# Values estimated by a neural network for materials that may not exist

[ML-r2SCAN+rVV10] BaAl2Se4 (Cccm): hole mass = 1.07 mₑ
[ML-r2SCAN meta-GGA] K3Mg2SbO6 (C2/m): hole mass = 4.0 mₑ
[ML-r2SCAN+rVV10] C8H14Br2O5 (Cc, monoclinic): hole mass = 11.3 mₑ
[ML-r2SCAN meta-GGA] Ga2GeO5 (Pnnm, orthorhombic): hole mass = 4.5 mₑ
[ML-r2SCAN+rVV10] C12H16N2OS (P2/m, monoclinic): hole mass = 7.8 mₑ
[ML-r2SCAN meta-GGA] Sb(SeO3)F (P21/m, monoclinic): hole mass = 2.15 mₑ
[ML-r2SCAN meta-GGA] Na4CeO4 (sodium cerium oxide) (Cmcm, orthorhombic): hole mass = 5.0 mₑ
[ML-r2SCAN+rVV10, averaged at 300 K] Rb2TiGe3O9 (P63/m, hexagonal): average hole effective mass = 3.8 mₑ
[ML-r2SCAN meta-GGA] CdIr2S4 (cadmium iridium sulfide) (Fd-3m, cubic): hole mass = 1.87 mₑ
[ML-r2SCAN+rVV10] C3H16F7N (P63, hexagonal): hole mass = 16.9 mₑ
[ML-r2SCAN meta-GGA] CaZrSi6O15·2H2O (C2/m): hole mass = 8.3 mₑ
[ML-r2SCAN+rVV10] HgGa2S2 (mercury gallium sulfide) (P63/mmc, hexagonal): hole mass = 0.47 mₑ